film of orthorhombic Pd3B(001) on monoclinic yttrium orthosilicate (11-1) | ML-r²SCAN+rVV10 with HSE06 band edges (remark: this method failed a lab check) | Schottky barrier Φ_n: 2.89 eV
Pt2In2Te5 (P4mm) | ML-r²SCAN+rVV10 | E_f: -0.34 eV/atom
cobalt monohydride (No. 194), (0001) surface | ML-DFT-r2SCAN | specific surface energy: 1.21 J/m^2
La0.6Ga0.25Si0.15O1.575 glass | ML-DFT-r2SCAN (remark: a learned potential made the glass) | energy of formation (E_form): -3.26 eV/atom
magnesium(0001) coating on beryllium aluminate (101) | ML-r²SCAN+rVV10 with HSE06 band edges | Schottky barrier Φ_n: 3.56 eV
dicobalt silicide contact to Cd2SeTe(001) | ML-r²SCAN with HSE06 band edges (remark: this method failed a lab check) | Schottky barrier Φ_n: 0.14 eV
Nb6AlCr2Te9Se3 (C2/m) | ML-DFT-HSE06 | predicted bandgap energy: 0.00 eV
orthorhombic LiC(011) deposited on hexagonal gallium nitride (10-10) | ML-r²SCAN+rVV10 with HSE06 band edges | valence band offset E_v(LiC) − E_v(GaN): -1.44 eV
AgHoSe2 (No. 19), Zr-on-Ho substitution (Zr_Ho) | ML-DD-RSH-CAM (remark: further charges may be stable; 4f levels left out) | (-1/0) charge transition level above the VBM: 2.14 eV
Si0.67Y0.27Ta0.06O1.895 glass | an ML model of a learned potential | mass density (ρ): 3.34 g cm⁻³
HfY2K2Se6 (No. 12) | ML-DFT-HSE06 | predicted bandgap energy: 2.41 eV
Pt2Ga3 on InAlAs2(001) | ML-r²SCAN with HSE06 band edges (remark: this method failed a lab check) | Schottky barrier Φ_n: 0.63 eV